Formula  Symmetry  Method  Remark  Highest-frequency Γ mode without LO–TO splitting [cm-1]
Ce8Pt2ZrO20  Cmmm, no. 65  ML-DFT-r2SCAN  without LO-TO splitting  680
Gd3Al3C2O5  P63/mmc, no. 194  ML-DFT-r2SCAN  without LO-TO splitting  850
Mg2OsH6  Fm-3m, no. 225  ML-DFT-r2SCAN  without LO-TO splitting  2134
BiAsS3  Cmc21  ML-HSEsol  without LO-TO splitting  347
RaSi7P10  P1  ML-DFT-r2SCAN  without LO-TO splitting  535
BeIn2O4  P63, no. 173  ML-r²SCANh  without LO-TO splitting  838
Sr4Hf7TiRh2O22  P212121  ML-DFT-r2SCAN  without LO-TO splitting  804
Li3Mg2Ag2Sb3F24  R-3m, no. 166  ML-DFT-r2SCAN  without LO-TO splitting  681
SrZr2MnZnO8  R-3  ML-r²SCANh  without LO-TO splitting  732
Rb2KHTe  P4/mmm, no. 123  ML-DFT-r2SCAN  without LO-TO splitting  743
Ag2Cr3GeS8  R-3m, no. 166  ML-DFT-r2SCAN  without LO-TO splitting  378
Zr2Co2HgSb2Pb2  F-43m, no. 216  ML-DFT-r2SCAN  without LO-TO splitting  219